# Output of a DFT surrogate for materials that may not exist (not calculations)

crystal	symmetry	system	functional	surface energy [J/m2]
HfMn2P	P42/n	(100) surface	ML-r²SCAN	1.89